Values estimated by a neural network for possibly hypothetical materials (not first-principles results)

compound  symmetry  system  functional  result
Be10Mg3N8  P-3m1, No. 164  -  ML-r2SCAN  directionally averaged lattice thermal conductivity κ_l at 300 K for a monoisotopic composition (Peierls–Boltzmann equation, r2SCAN) 21.0 W/(m K)
Sc2Ca2O5  Cmcm, No. 63  at a temperature of 300 K  ML-r2SCAN  isotopically pure κ_ph 7.0 W/(m K)
La2TlRbSe4  I422, No. 97  temperature: 300  ML-r2SCAN+rVV10  directionally averaged lattice thermal conductivity κ_l at 300 K for a monoisotopic composition (Peierls–Boltzmann equation, r2SCAN) 1.05 W/(m K)
bismuth oxyfluoride  P4/nmm, No. 129  -  ML-r2SCAN+rVV10  directionally averaged lattice thermal conductivity κ_l at 300 K for a monoisotopic composition (Peierls–Boltzmann equation, r2SCAN) 3.11 W/(m K)
ZrGaAuO4  P-1, No. 2  -  ML-r2SCAN  directionally averaged lattice thermal conductivity κ_l at 300 K for a monoisotopic composition (Peierls–Boltzmann equation, r2SCAN) 6.1 W/(m K)
CaSiAgBO5  C2/m, No. 12  -  ML-r2SCAN  directionally averaged lattice thermal conductivity κ_l at 300 K for a monoisotopic composition (Peierls–Boltzmann equation, r2SCAN) 3.19 W/(m K)
Sr2TeS  P3m1  -  ML-r2SCAN+rVV10  directionally averaged lattice thermal conductivity κ_l at 300 K for a monoisotopic composition (Peierls–Boltzmann equation, r2SCAN) 3.5 W/(m K)
C16H34N6O4S2  P-1, No. 2  temperature: 300  ML-r2SCAN  directionally averaged lattice thermal conductivity κ_l at 300 K for a monoisotopic composition (Peierls–Boltzmann equation, r2SCAN) 1.44 W/(m K)
zinc rhodium oxide  Fd-3m, No. 227  at a temperature of 300 K  ML-r2SCAN  isotopically pure κ_ph 56 W/(m K)
WCr7Sr8O32  P1, No. 1  -  ML-r2SCAN  directionally averaged lattice thermal conductivity κ_l at 300 K for a monoisotopic composition (Peierls–Boltzmann equation, r2SCAN) 1.18 W/(m K)
ZrCuSi2WO10  P2_1/c, No. 14  at a temperature of 300 K  ML-r2SCAN  isotopically pure κ_ph 4.0 W/(m K)
monoclinic palladium diselenide  -  at a temperature of 300 K  ML-r2SCAN  isotopically pure κ_ph 9.5 W/(m K)
Ba6As2PN  P2_1/c, No. 14  -  ML-r2SCAN  directionally averaged lattice thermal conductivity κ_l at 300 K for a monoisotopic composition (Peierls–Boltzmann equation, r2SCAN) 0.62 W/(m K)
Ca4CdTe5  I-4, No. 82  temperature: 300  ML-r2SCAN+rVV10  directionally averaged lattice thermal conductivity κ_l at 300 K for a monoisotopic composition (Peierls–Boltzmann equation, r2SCAN) 1.48 W/(m K)
NiHfGe  F-43m, No. 216  -  ML-r2SCAN  directionally averaged lattice thermal conductivity κ_l at 300 K for a monoisotopic composition (Peierls–Boltzmann equation, r2SCAN) 22.4 W/(m K)
barium selenide  P6_222, No. 180  -  ML-r2SCAN+rVV10  directionally averaged lattice thermal conductivity κ_l at 300 K for a monoisotopic composition (Peierls–Boltzmann equation, r2SCAN) 2.81 W/(m K)
ScBeZn2N3  R-3m  temperature: 300  ML-r2SCAN  directionally averaged lattice thermal conductivity κ_l at 300 K for a monoisotopic composition (Peierls–Boltzmann equation, r2SCAN) 10.8 W/(m K)
AgSrAs  P6_3/mmc, No. 194  at a temperature of 300 K  ML-r2SCAN+rVV10  isotopically pure κ_ph 2.66 W/(m K)
Sr2BaAs2  P-3m1, No. 164  at a temperature of 300 K  ML-r2SCAN+rVV10  isotopically pure κ_ph 2.02 W/(m K)
KGaO2  Pbca  temperature: 300  ML-r2SCAN+rVV10  directionally averaged lattice thermal conductivity κ_l at 300 K for a monoisotopic composition (Peierls–Boltzmann equation, r2SCAN) 1.20 W/(m K)
Ge5Sb4Te8Se6  P2_1, No. 4  -  ML-r2SCAN+rVV10  directionally averaged lattice thermal conductivity κ_l at 300 K for a monoisotopic composition (Peierls–Boltzmann equation, r2SCAN) 0.83 W/(m K)
ZnSr2As2  Ibam, No. 72  at a temperature of 300 K  ML-r2SCAN+rVV10  isotopically pure κ_ph 2.31 W/(m K)
Sn2CaN2  R-3m, No. 166  -  ML-r2SCAN  directionally averaged lattice thermal conductivity κ_l at 300 K for a monoisotopic composition (Peierls–Boltzmann equation, r2SCAN) 11.0 W/(m K)
Ni3CaO4  I2_13, No. 199  at a temperature of 300 K  ML-r2SCAN+U  isotopically pure κ_ph 11.5 W/(m K)
ordered Ba0.25Ca0.75S  P6_3/mmc, No. 194  temperature: 300  ML-r2SCAN+rVV10  directionally averaged lattice thermal conductivity κ_l at 300 K for a monoisotopic composition (Peierls–Boltzmann equation, r2SCAN) 5.7 W/(m K)
Mo3RhSn3Si3Te6  R-3  temperature: 300  ML-r2SCAN  directionally averaged lattice thermal conductivity κ_l at 300 K for a monoisotopic composition (Peierls–Boltzmann equation, r2SCAN) 5.7 W/(m K)
MgLi2GeSe4  I-42m, No. 121  -  ML-r2SCAN+rVV10  directionally averaged lattice thermal conductivity κ_l at 300 K for a monoisotopic composition (Peierls–Boltzmann equation, r2SCAN) 7.4 W/(m K)
Cr4BaO7  P2_1/c, No. 14  at a temperature of 300 K  ML-r2SCAN  isotopically pure κ_ph 5.7 W/(m K)
Bi2Se2S  C2/m, No. 12  -  ML-r2SCAN+rVV10  directionally averaged lattice thermal conductivity κ_l at 300 K for a monoisotopic composition (Peierls–Boltzmann equation, r2SCAN) 1.31 W/(m K)
TiLaAgO4  I4mm, No. 107  at a temperature of 300 K  ML-r2SCAN  isotopically pure κ_ph 2.10 W/(m K)
WMgRa2O6  Fm-3m, No. 225  -  ML-r2SCAN  directionally averaged lattice thermal conductivity κ_l at 300 K for a monoisotopic composition (Peierls–Boltzmann equation, r2SCAN) 6.5 W/(m K)
Ca2AgAuO4  C2/m  at 300 K  ML-r2SCAN  isotopically pure κ_ph 9.0 W/(m K)